BaCaGe [Pnma] by ML-r2SCAN shifted to the HSE06 gap -> zero-frequency electronic refractive index 3.75
BaTl2Fe4Se8 [R-3c] by ML-r2SCAN shifted to the HSE06 gap -> zero-frequency electronic refractive index 2.89
Bi2TeS2 [Pnma] by ML-r2SCAN+rVV10 shifted to the HSE06 gap -> zero-frequency electronic refractive index 4.11
Ge₃₄H₂₈HgN₂O₈As₂ [C2] by ML-r2SCAN+rVV10 shifted to the HSE06 gap -> zero-frequency electronic refractive index 2.52
GaPdF4 [P21] by ML-r2SCAN shifted to the HSE06 gap -> zero-frequency electronic refractive index 1.78
K₂AgBiF₆ [R3] by ML-r2SCAN shifted to the HSE06 gap+SOC -> zero-frequency electronic refractive index 1.593
BaGeSb₄Se₁₀ [P2₁] by ML-r2SCAN+rVV10 shifted to the HSE06 gap -> zero-frequency electronic refractive index 3.14
AgRe₂O₄F₇ [C2] by ML-r2SCAN+rVV10 shifted to the HSE06 gap -> zero-frequency electronic refractive index 1.85
RaMnPoO6 [P312] by ML-r2SCAN shifted to the HSE06 gap -> zero-frequency electronic refractive index 2.09
BaCa₅Sb₄ [P-3m1] by ML-r2SCAN+rVV10 shifted to the HSE06 gap -> zero-frequency electronic refractive index 2.83
Fr₂SrF₄ [I4/mmm] by ML-r2SCAN shifted to the HSE06 gap+SOC -> zero-frequency electronic refractive index 1.522
RbFeBP₂O₈(OH) [P2₁/c] by ML-r2SCAN+U shifted to the HSE06 gap -> zero-frequency electronic refractive index 1.64
Ba₂RaFe₂NiSe₇ [Pnma] by ML-r2SCAN+rVV10 shifted to the HSE06 gap -> zero-frequency electronic refractive index 2.65
SnSiO₂F₄ [P-1] by ML-r2SCAN+rVV10 shifted to the HSE06 gap -> zero-frequency electronic refractive index 1.557
Y₈Sc₇GaO₂₄ [P2₁] by ML-r2SCAN shifted to the HSE06 gap -> zero-frequency electronic refractive index 1.97
YCoBi₂O₈ [P2] by ML-r2SCAN+U shifted to the HSE06 gap -> zero-frequency electronic refractive index 2.42
RbTlPdBr₄ [Pmmm] by ML-r2SCAN+rVV10 shifted to the HSE06 gap -> zero-frequency electronic refractive index 1.96
Mn₅(TeO₃)₄F₂ [P2₁/c] by ML-r2SCAN+U+rVV10 shifted to the HSE06 gap -> zero-frequency electronic refractive index 1.97
Hf(CN₂)₂ [R-3] by ML-r2SCAN shifted to the HSE06 gap -> zero-frequency electronic refractive index 2.01
Cs₃TeF [Pm-3m] by ML-r2SCAN+rVV10 shifted to the HSE06 gap -> zero-frequency electronic refractive index 1.95
Na₂ReCl₆ [R-3] by ML-r2SCAN+rVV10 shifted to the HSE06 gap -> zero-frequency electronic refractive index 1.86
Zr2Ni2AlBi [I-42d] by ML-r2SCAN shifted to the HSE06 gap+SOC -> zero-frequency electronic refractive index 4.53
K2LaIO6 [P212121] by ML-r2SCAN shifted to the HSE06 gap -> zero-frequency electronic refractive index 1.79
C₁₂H₁₁I₂HgN₃O₂ [P-1] by ML-r2SCAN+rVV10 shifted to the HSE06 gap -> zero-frequency electronic refractive index 1.97
LiReO₄ [P-1] by ML-r2SCAN shifted to the HSE06 gap -> zero-frequency electronic refractive index 1.86
Na₃TlMo₂O₆ [C2/m] by ML-r2SCAN shifted to the HSE06 gap -> zero-frequency electronic refractive index 2.33
LaHTe [P-6m2] by ML-r2SCAN shifted to the HSE06 gap -> zero-frequency electronic refractive index 2.84
K2BiIO6 [Fm-3m] by ML-r2SCAN shifted to the HSE06 gap -> zero-frequency electronic refractive index 2.09
C₁₀H₁₆N₆O₄Cr [P-1] by ML-r2SCAN+rVV10 shifted to the HSE06 gap -> zero-frequency electronic refractive index 1.74
C₃₀H₂₂Pd₂Br₄O₁₀ [P-1] by ML-r2SCAN+rVV10 shifted to the HSE06 gap -> zero-frequency electronic refractive index 1.97
Ac₃Ag₃W₂S₃O₉ [P3m1] by ML-r2SCAN shifted to the HSE06 gap -> zero-frequency electronic refractive index 2.32
Ac₃InS₆ [C2/m] by ML-r2SCAN shifted to the HSE06 gap -> zero-frequency electronic refractive index 2.40